Formula & Symmetry & Method & Formation enthalpy [eV atom⁻¹] \\
\hline
Ba$_{2}$GaF$_{8}$ & R$\bar{3}$m & ML-r2SCAN & -3.4 \\
SnGe & C2/m & ML-r2SCAN & 0.0 \\
La$_{4}$Y$_{4}$Ga$_{7}$AlO$_{24}$ & P1 & ML-r2SCAN & -3.1 \\
BaNi$_{4}$O$_{5}$ & C2/m & ML-r2SCAN & -1.4 \\